Estimated by a model fitted to DFT

Crystal	System	Theory	Result
2H-AlN	interstitial Cr atom in the first coordination shell of Re substituting for Al	ML-predicted HSE06	binding energy at E_F = the conduction band's bottom 1.48 eV
monoclinic ZrO2	substitutional Ca on the Zr site and a single Cu atom replacing Zr on neighbouring sites	estimated HSE06	binding energy of the complex formed via Ca_Zr(-2) + Cu_Zr(-1) → Ca_Zr–Cu_Zr(-3) 0.28 eV